ML-HSE06 predicts that a nitrogen-for-oxygen substitution in Sr$_2$In$_2$O$_5$ (Ima2, no. 46) (remark: further charges may be stable) has a (+/0) donor level below the conduction band of 2.3 eV.

ML-r²SCAN with HSE06 band edges predicts that an oxygen-for-sulfur substitution in iridium(III) sulfide (Ir$_2$S$_3$) (Pbcn, no. 60) (remark: further charges may be stable) has a (+/0) donor level below the conduction band of 1.7 eV.

ML-HSE06 gives a chlorine-for-selenium substitution in SiPSe (P2$_1$, no. 4) (remark: further charges may be stable) a (+/0) donor level below the conduction band of 1.1 eV.

ML-DD-RSH-CAM gives a magnesium-for-lead substitution in palmierite (potassium lead sulfate) (remark: further charges may be stable) a (+/0) donor level below the conduction band of 5.6 eV.

ML-r²SCAN with HSE06 band edges predicts that Ge vacancy in Cd2SnGeO4 (Pmn21) (remark: further charges may be stable) has a (+/0) donor level below the conduction band of 1.4 eV.

ML-r²SCAN with HSE06 band edges predicts that a scandium-for-calcium substitution in titanite-type CaAlSiO$_4$F (remark: further charges may be stable) has a (+/0) donor level below the conduction band of 1.5 eV.

ML-HSE06 gives a hydrogen interstitial defect in Zn$_2$CuGe$_3$N$_4$ (C2/c, no. 15) (remark: further charges may be stable) a (+/0) donor level below the conduction band of 0.1 eV.

ML-r²SCAN+rVV10 with HSE06 band edges gives interstitial oxygen in selenium trioxide (SeO$_3$) (Pnma, no. 62) (remark: further charges may be stable) a (+/0) donor level below the conduction band of 2.0 eV.

ML-r²SCAN with HSE06 band edges gives a nitrogen-site vacancy in GaInN$_2$ (I$\bar{4}$2d, no. 122) (remark: further charges may be stable) a (+/0) donor level below the conduction band of 0.0 eV.

ML-r²SCAN+rVV10 with HSE06 band edges gives a selenium antisite on the mercury site in HgZn$_2$Se$_3$ (Cmc2$_1$, no. 36) (remark: further charges may be stable) a (+/0) donor level below the conduction band of 1.2 eV.

ML-r²SCAN with HSE06 band edges gives a substitutional nitrogen atom in silicon (Si) (Cmcm, no. 63) (remark: further charges may be stable) a (+/0) donor level below the conduction band of 0.6 eV.

ML-DD-RSH-CAM predicts that an oxygen antisite on the nitrogen site in Ge$_3$O$_3$N$_2$ (Cmcm, no. 63) (remark: further charges may be stable) has a (+/0) donor level below the conduction band of 0.3 eV.